Estimates for ideal, clean interfaces

Crystal & Method & Remark & Interfacial work of separation [J/m2] \\
\hline
film of monoclinic CoGe(001) on cubic CoSi(110) & ML-estimated r2SCAN+rVV10 & - & 3.36 \\
Ir(001) on Mg-ended KMgF3(001) (cubic perovskite structure) & ML-estimated r2SCAN+rVV10 & this method failed a lab check: a work of adhesion's change between two substrates & 0.62 \\
Fm-3m LaH2(111) on Pm-3m CoGa(110) & ML-estimated r2SCAN+rVV10 & - & 2.07 \\
film of cubic BaMoO$_{3}$(100) on cubic Rh(100) & ML-estimated r2SCAN+rVV10 & - & 2.75 \\
film of cubic Si(100) on cubic Cu$_{3}$TaSe$_{4}$(100) & ML-estimated r2SCAN+rVV10 & - & 0.73 \\
film of cubic Mo(110) on tetragonal AlGaAs$_{2}$(100) [zincblende (110)] & ML-estimated r2SCAN+rVV10 & this method failed a lab check: work of separation & 2.68 \\
film of orthorhombic Pd$_{3}$Te$_{2}$(010) on orthorhombic InS(100) & ML-estimated r2SCAN+rVV10 & this method failed a lab check: work of separation & 0.68 \\
Pm-3m HoMg(100) on Fm-3m RbF(100) & ML-estimated r2SCAN+rVV10 & this method failed a lab check: work of separation & 1.02 \\
film of cubic GaSb(100) on orthorhombic Cs$_{2}$P$_{3}$(111) & ML-estimated r2SCAN+rVV10 & - & 0.48 \\
film of cubic HfIr$_{3}$(111) on rhombohedral Ba$_{3}$V$_{2}$O$_{8}$(0001) & ML-estimated r2SCAN+rVV10 & this method failed a lab check: work of separation & 1.06 \\
film of cubic LuRh$_{2}$(111) on cubic VRh$_{3}$(100) & ML-estimated r2SCAN+rVV10 & - & 4.9 \\
film of orthorhombic CrB(010) on cubic Nb(100) & ML-estimated r2SCAN+rVV10 & - & 5.09 \\